Estimated by a model fitted to DFT

{"formula": "monoclinic HfO2", "sg": "P21/c", "case": "C on O's site next to Cd on Hf's site", "xc": "estimated HSE06 hybrid DFT", "remark": "shallow levels aren't counted", "transition level below conduction band (-3/-4) [eV]": 1.88}
{"formula": "wurtzite GaN", "sg": "P63mc", "case": "Ca on Ga's site next to Ge on Ga's site", "xc": "ML-estimated HSE06 hybrid DFT", "remark": "shallow levels aren't counted", "transition level below conduction band (+1/0) [eV]": 3.02}
{"formula": "zinc-blende BN", "case": "C_B–Li_i", "xc": "estimated HSE06 hybrid DFT", "remark": "shallow levels aren't counted", "transition level below conduction band (+2/0) [eV]": 2.24}
{"formula": "4H-SiC", "case": "Be_Si–H_Si", "xc": "ML-HSE06 hybrid DFT", "remark": "shallow levels aren't counted", "transition level below conduction band (-3/-4) [eV]": 0.53}
{"formula": "α-quartz SiO2", "sg": "P3221", "case": "B on Si's site next to a vacancy of Si", "xc": "surrogate HSE06 hybrid DFT", "remark": "shallow levels aren't counted", "transition level below conduction band (+1/0) [eV]": 7.08}
{"formula": "wurtzite AlN", "case": "Be_Al–Te_N", "xc": "estimated HSE06 hybrid DFT", "remark": "shallow levels aren't counted", "transition level below conduction band (+1/0) [eV]": 4.19}
{"formula": "zinc-blende Si0.5Ge0.5", "case": "Au_Ge–B_Ge, modeled as an ordered alloy", "xc": "ML-HSE06 hybrid DFT", "remark": "shallow levels aren't counted", "transition level below conduction band (-1/-2) [eV]": 0.45}
{"formula": "wurtzite ZnO", "sg": "P63mc", "case": "Mn on Zn's site next to interstitial Li", "xc": "ML-estimated HSE06 hybrid DFT", "remark": "shallow levels aren't counted", "transition level below conduction band (+2/+1) [eV]": 2.11}
{"formula": "monoclinic ZrO2", "sg": "P21/c, monoclinic", "case": "Cl_O–Ga_O", "xc": "estimated HSE06 hybrid DFT", "remark": "shallow levels aren't counted", "transition level below conduction band (0/-1) [eV]": 1.25}